Estimated by a model fitted to DFT

## SrTe(100) with a NbRuSb(110) overlayer
surrogate r2SCAN+rVV10 results
separation work: 0.93 J/m2

## HfTe₃(001) with a TaSi₂(101̄0) overlayer
surrogate r2SCAN+rVV10 results
separation work: 1.49 J/m2

## FeCo(110) with a LaMg₂(100) overlayer
surrogate r2SCAN+rVV10 results
separation work: 2.77 J/m2

## Nb₃B₂(100) with a Cr₃Si(110) overlayer
surrogate r2SCAN+rVV10 results
separation work: 5.72 J/m2

## RbNdS₂(0001) with a Zn(101̄0) overlayer
surrogate r2SCAN+rVV10 results
remark: this method failed a lab check: work of separation
separation work: 0.3 J/m2

## trigonal La₂O₃(011̄1) with a trigonal Pr₂O₃(0001) overlayer
surrogate r2SCAN+rVV10 results
separation work: 1.58 J/m2

## MoN(112̄0) with a Tc(101̄1) overlayer
surrogate r2SCAN+rVV10 results
separation work: 4.86 J/m2

## Fe(110)/Al-terminated V₂AlC(0001) stack
surrogate r2SCAN+rVV10 results
remark: this method has passed no lab check, and failed one on pairs that react
ideal work of separation (W_sep): 4.09 J/m2